Au2UO6 (P-3m1) by ML-r2SCAN -> energy of formation -1.41 eV/atom